Estimates, from a fitted model

# ML-estimated formation energy [eV/atom]; ML-estimated thermal conductivity [W/mK]
Lu$_{9}$Zr$_{2}$Fe$_{3}$: -0.14, 1.38
Co2PtO4: -1.08, 6.4
Yb$_{2}$Ti$_{4}$O$_{11}$: -3.52, 3.14
NaTeTl: -0.60, 0.52
Hf4Pb [P63/mmc]: -0.25, 13.3
FeAg$_{2}$GeO$_{4}$: -1.19, 1.44
ZrRe$_{2}$Ru$_{2}$W$_{4}$: -0.12, 15.2
NiEuO$_{2}$: -2.32, 5.1
Tm2Ag9Sb5: -0.29, 14.5
LiBrO3: -0.74, 1.43
Mg2C: -0.06, 20.3
Ba$_{5}$Sb$_{4}$O$_{11}$: -2.38, 1.77
HfNb: -0.07, 18.3
AuOF: -0.51, 5.4
MnSiO$_{4}$: -2.41, 8.5
Li6ZrB4Se2S9: -1.08, 1.48
InCo$_{2}$: 0.06, 16.5
VB$_{3}$: -0.54, 56
MnCu2P [Fm-3m]: -0.24, 12.9
Zr$_{0.25}$Hf$_{0.75}$C$_{0.87}$: -1.09, 34.0
CoI$_{3}$: -0.26, 1.08
LaNi$_{5}$Al: -0.40, 25.4
NF2: -0.56, 1.99
Eu$_{5}$Si$_{3}$: -0.67, 1.55
Ba$_{3}$Al$_{4}$S$_{9}$: -1.90, 1.30
Co$_{2}$Se$_{3}$: -0.37, 2.59
V$_{3}$P: -0.70, 9.5
Cs$_{4}$Pd$_{2}$Pb$_{3}$Br$_{12}$Cl$_{8}$: -1.13, 0.395
Ni$_{2}$C$_{6}$: 0.36, 36.5
As$_{4}$O$_{7}$: -1.37, 2.53
KAlH$_{2}$CO$_{5}$: -2.06, 1.88
Zr$_{6}$Ni$_{23}$: -0.44, 19.4